Learned estimates of DFT results for known or invented materials

ML-r2SCAN gives Ta2Cr3Ni2Rh5 [R3m] a heat of formation of -0.28 eV/atom.
ML-r2SCAN, quasi-harmonic to first order predicts that cubic Sr8BeFe6RhO24 [Pm-3m, no. 221] has a direction-averaged linear expansion coefficient α_L(300 K) computed with the r2SCAN functional of 13.8 ×10⁻⁶ K⁻¹.
ML-r2SCAN gives Sc13Ru7IrPt6Sn [P1] a modulus of elasticity in shear of 69 GPa.
ML-r2SCAN gives a hexagonal Ba7H12Cl2(10-10) slab [P-6, no. 174] a surface energy γ of 0.46 J m⁻².
ML-r2SCAN with HSE06 band edges gives a Ge interstitial in cubic CsLiGe2 [Fd-3m, no. 227] (under the most favorable growth conditions for the defect) (remark: further charges may be stable) an energy of defect formation with the Fermi level at the gap centre of 1.88 eV.
ML-r2SCAN+rVV10 gives Pt(111) on B-ended HfB2(0001) (aluminium diboride structure) (remark: this method failed a lab check) a work of separation of 4.57 J m⁻².
ML-r2SCAN gives cubic ScTiAl5Mo4Pd9 [Im-3m, no. 229] a plasma frequency ω_p of 3.40 eV.
ML-r2SCAN+rVV10 predicts that the Ge3N4(10-10)/SrCl2(110) interface (remark: this method failed a lab check) has a work of separation of 0.93 J m⁻².